Surrogate-model predictions

Fm-3m TiC(100) on Cmcm CaAg(111) by ML-predicted r2SCAN+rVV10 -> work of separation 1.62 J/m²
scandium (0001)/Ti-terminated pentatitanium trisilicide (0001) (Mn5Si3 type) interface by ML-predicted r2SCAN+rVV10 (remark: this method has passed no lab check, and failed one on pairs that react) -> work of separation 2.85 J/m²
cadmium (10-10) (P6_3/mmc)/bismuth vanadate (110) (C2/c) interface by ML-predicted r2SCAN+rVV10 (remark: this method failed a lab check: work of separation) -> work of separation 0.62 J/m²
Ba3SnO (111) (Pm-3m)/zirconium (0001) (P6_3/mmc) interface by ML-predicted r2SCAN+rVV10 -> work of separation 2.23 J/m²